formula  functional  remark  electron barrier [eV]
V3Ge on Si(001)  ML-r2SCAN with HSE06 band edges  this method failed a lab check  0.45
ZrZn on Ge(111)  ML-r2SCAN with HSE06 band edges  this method failed a lab check  0.48
ZrW2/Si (001) stack, with segregated C  ML-r2SCAN with HSE06 band edges  this method failed a lab check  0.33
CaBi2/AlGaN2 (10-10) stack  ML-r2SCAN with HSE06 band edges  this method failed a lab check  1.68
AuCu3/α-Ga2O3 (0001) stack  ML-r2SCAN with HSE06 band edges  this method failed a lab check  1.77
Ga/ZnO (000-1) stack  ML-r2SCAN with HSE06 band edges  this method failed a lab check  -0.28
HfMo2 on H-terminated diamond(110)  ML-r2SCAN with HSE06 band edges  this method failed a lab check  4.61
YAu/AlGaN2 (10-10) stack  ML-r2SCAN with HSE06 band edges  this method failed a lab check  1.77